Please note that all values here are machine-learned estimates of the indicated method's results, not actual calculations or measurements. Some random noise has been added.

[estimated r2SCAN+rVV10] The work of separation (relaxed, with the impurity staying on whichever surface gives the lower energy) for a film of Mo(110) on Pd2Si(10-11) (Fe2P structure) with H at an areal density of 4.7 nm^-2 at the interface (remark: this method has passed no lab check, and failed one on pairs that react) is 2.9 J/m².
[estimated r2SCAN] The work of separation for baddeleyite-type ZrO2(111) covered first with N impurities at 7.1e14 cm⁻² and then with Ir(111) (remark: not checked against measurements) is 0.3 J/m2.
Evaluating the relaxed film-substrate work of separation for Y2SiO5(001) (X2 oxyorthosilicate structure) covered first with 6.9e14 atoms/cm² of O and then with Cr(110) (remark: this method failed a lab check: a work of adhesion's change between two substrates) with estimated r2SCAN+rVV10 gives 1.16 J/m2.
The estimated r2SCAN result for the impurity-modified work of separation of a layer of Ba(110) on a substrate of Zr-ended aluminium diboride-type ZrB2(0001) with S at a coverage of 0.50 ML sandwiched between them (remark: not checked against measurements) is 1.6 J/m2.
For Sb(0001) on B-ended aluminium diboride-type ScB2(11-21) with a sheet density of 6.7e14 Cr atoms per cm² between them (remark: not checked against measurements), we find the estimated r2SCAN relaxed separation work to be 1.9 J/m².
For LaPO4(010) (monazite structure) covered first with 3.5 atoms/nm² of S and then with Rh(001) (remark: not checked against measurements), the estimated r2SCAN relaxed interfacial work of separation is about 0.25 J/m².
With the estimated r2SCAN functional, the relaxed film-substrate work of separation for LaB6(111) (calcium hexaboride structure) coated with Mg(0001), with 7.6e14 atoms/cm² of Ti at the boundary (remark: not checked against measurements) works out to 1.7 J/m2.
In the case of the Ta(110)/Al2O3(100) (β-gallia structure) junction incorporating H at a coverage of 0.56 ML (remark: not checked against measurements), the film-substrate work of separation (including relaxation, with the impurity remaining on the surface where it is more stable) from estimated r2SCAN is 0.1 J/m2.
Evaluating the impurity-modified work of separation for the Al(001)-on-C49-type TiSi2(001) interface carrying H at a coverage of 1 ML (remark: this method has passed no lab check, and failed one on pairs that react) with estimated r2SCAN+rVV10 gives 1.1 J/m².
Next is Rh(111) on ZnO(10-10) (wurtzite structure) with H at 5.0 atoms per nm² trapped beneath the film (remark: not checked against measurements), where estimated r2SCAN puts the impurity-modified work of separation at about 1.1 J/m².
Note that the estimated r2SCAN film-substrate work of separation (including relaxation, with the impurity remaining on the surface where it is more stable) for Re(0001) in contact with rutile-type TiO2(101) across an interface containing 11.0 atoms of F per square nanometre (remark: not checked against measurements) is about 0.41 J/m2.
For the Sn(100)/ZrO2(210) (polar orthorhombic hafnia structure) interface with 10.3 atoms/nm² of S (remark: this method failed a lab check: a work of adhesion's change between two substrates), the relaxed interfacial work of separation expected from estimated r2SCAN+rVV10 is about 0.6 J/m2.
The entry for Pt(111) on MgO(110) (rock salt structure) with 10.3 atoms/nm² of H where the two meet (remark: this method failed a lab check: a work of adhesion's change between two substrates) records the estimated r2SCAN+rVV10 relaxed interfacial work of separation as 1.90 J/m².
Property: work of separation (relaxed separated slabs minus the joined interface, per unit area, with the impurity on its preferred side); system: an overlayer of Pb(111) on Ti-ended Mn5Si3-type Ti5Si3(10-11) with H at a coverage of 1.17 ML at the buried interface (remark: not checked against measurements); estimated r2SCAN value: 0.60 J/m2.
Here the relaxed work of adhesion for a layer of Ni(001) on a substrate of X2 oxyorthosilicate-type Y2SiO5(-111) with 1/2 ML of F sandwiched between them (remark: this method failed a lab check: a work of adhesion's change between two substrates) is given by estimated r2SCAN+rVV10 as 1.7 J/m2.
Modelling the Ni(111)/WO3(010) (monoclinic tungsten trioxide structure) boundary decorated with F at 0.14 monolayer coverage (remark: not checked against measurements) with estimated r2SCAN, one finds that the interfacial work of separation (both surfaces relaxed, impurity retained by the one that binds it more strongly) is 1.0 J/m².
Modelling Bi(0001) on GaN(10-10) (wurtzite structure) with S at 12.2 atoms per nm² trapped beneath the film (remark: not checked against measurements) with estimated r2SCAN, one finds that the interfacial work of separation (both surfaces relaxed, impurity retained by the one that binds it more strongly) is 0.3 J/m².
